Estimates, from a fitted model

Each compound, then its ML-estimated minimum direct gap [electronvolts]
Rb3Ta9(TeO8)4 | 4.03
trigonal Na2PdN2 (P-3m1) | 1.86
Ru(SiP)3 | 1.84
La2ZnIr0.5Ti0.5O6 | 1.77
monoclinic La0.8Bi1.2S3 (C2/m) | 1.52
TaLu3O7 | 4.63
Na2ZrO3 | 5.64
Mg3SbAs | 1.81